Machine-learning estimates, not calculations

ML-predicted HSE06 run on wurtzite AlN, Na on Al's site next to interstitial Co finished: neutral-state association energy = 6.11 eV
ML-predicted HSE06 run on alpha-aluminum(III) oxide (space group R-3c, No. 167), vanadium at an interstitial site complexed with N at the O position (remark: shallow levels aren't counted) finished: transition level above valence band (+3/+2) = 0.72 eV
estimated HSE06 run on TiO2, interstitially diffusing Bi in charge state +1, anatase finished: migration barrier = 1.07 eV
surrogate r2SCAN run on HfO2, +1 state of Co_int, polar orthorhombic finished: kinetic barrier to long-range diffusion = 1.99 eV
ML-HSE06 run on orthorhombic Si2N2O, phosphorus on the oxygen site beside a Cd_Si substitution finished: binding energy (positive if they attract) (Fermi level at the conduction band's bottom) = -1.24 eV
ML-estimated HSE06 run on Hf0.5Zr0.5O2 in hafnia's polar orthorhombic form, with Hf and Zr in alternate (001) planes, substitutional Y on the Hf site directly beside the Be_Hf substitutional defect (remark: shallow levels aren't counted) finished: thermodynamic charge transition level (0/-1) from the valence band = 1 eV
estimated r2SCAN run on SiC (space group F-43m), Fe_i, q = +3, 3C finished: migration enthalpy = 2.95 eV
ML-HSE06 run on 2H-WS2, Mg occupying one W site and Hf substituting for W on neighbouring sites finished: binding energy (attraction positive) for Hf_W(-1) + Mg_W(0) → Hf_W–Mg_W(-1) = 0.93 eV
estimated HSE06 run on silicon, 1NN complex of the Ag-on-Si substitution with a single Ni interstitial (remark: shallow levels aren't counted) finished: thermodynamic +1/0 level above the valence band = 0.2 eV
ML-HSE06 run on bixbyite In2O3, one W atom in place of a host In atom immediately neighbouring Te at a site normally held by O finished: binding energy for E_F pinned at the conduction band's bottom = 0.56 eV
ML-predicted HSE06 run on zinc-blende GaSb (space group F-43m), W_Ga-V_Ga pair finished: binding energy (positive if they attract) (W_Ga(+1) + v_Ga(-2) → W_Ga–v_Ga(-1)) = 0.57 eV
estimated HSE06 run on zinc-blende SiGe, N on the Ge sublattice as a nearest neighbour of one Ag atom in place of a host Si atom, an ordered alloy finished: binding energy (positive if they attract) (Ag_Si(0) + N_Ge(0) → Ag_Si–N_Ge(0)) = 1.67 eV
ML-estimated HSE06 run on monoclinic ZrO2 (space group P21/c), interstitial Cu next to interstitial Cu finished: binding energy for Cu_i(+2) + Cu_i(+2) → Cu_i–Cu_i(+4) = -0.45 eV
ML-estimated HSE06 run on GeO2 (space group P42/mnm), C_int carrying total charge +4, rutile finished: rate-limiting migration barrier = 1.19 eV
estimated r2SCAN run on InP, diffusing He interstitials in charge state +2, zinc-blende finished: diffusion barrier = 1.06 eV
estimated HSE06 run on Sc2O3 (space group Ia-3), nickel hopping via vacancies, bixbyite, on Sc's site, paired with a vacancy of Sc, charge -4 finished: migration enthalpy = 2.17 eV
surrogate r2SCAN run on CdTe, W on the Cd site paired with a Cd vacancy in charge state -1, zinc-blende finished: migration energy = 1.62 eV
estimated HSE06 run on wurtzite GaN, one Na atom in place of a host Ga atom adjacent to the Fe-on-Ga substitution finished: binding energy (positive if they attract) (between neutral defects) = 0.4 eV
surrogate HSE06 run on wurtzite ZnO, Ca_Zn-Si_Zn pair finished: energy gain upon Ca_Zn(0) + Si_Zn(+2) → Ca_Zn–Si_Zn(+2) = 0.14 eV
ML-estimated HSE06 run on zinc-blende GaAs (space group F-43m), complex of In in place of one Ga atom and substitutional W on the Ga sublattice finished: binding energy of the +1 complex = 0.06 eV
surrogate HSE06 run on bixbyite Y2O3, complex of Zr at a site normally held by Y and a single C interstitial at nearest-neighbour separation (remark: shallow levels aren't counted) finished: E_C − ε(0/-1) = 2.17 eV
surrogate HSE06 run on hexagonal La2O3, C replacing an O atom next to Si on the La site (remark: shallow levels aren't counted) finished: +3/+1 level, VBM-referenced = 3.18 eV
surrogate HSE06 run on rhombohedral perovskite LaAlO3, one Cu atom in place of a host La atom in the first coordination shell of the Fe interstitial finished: binding energy (positive if they attract) (Cu_La(-1) + Fe_i(+2) → Cu_La–Fe_i(+1)) = 2.21 eV
surrogate HSE06 run on ZrSiO4 (space group I41/amd), Cd_Zr-N_O complex finished: binding energy associated with Cd_Zr(-1) + N_O(+2) → Cd_Zr–N_O(+1) = 2.86 eV
estimated HSE06 run on C (space group Fd-3m), tungsten migration by the vacancy mechanism, diamond-cubic, on C's site, paired with a vacancy of C, charge +1 finished: migration energy = 8.22 eV
ML-estimated HSE06 run on zinc-blende ZnSe, interstitial H atom with one Hf atom in place of a host Zn atom as its nearest neighbour finished: energy lowering upon pairing, Hf_Zn(+2) + H_i(+1) → Hf_Zn–H_i(+3) = -0.65 eV
ML-predicted HSE06 run on crystalline InGaZnO4, with Ga and Zn ordered in rows, Sr at a site normally held by Ga immediately neighbouring the Ge_Zn substitutional defect finished: Fermi-level-dependent binding energy at the conduction band's bottom = 0.74 eV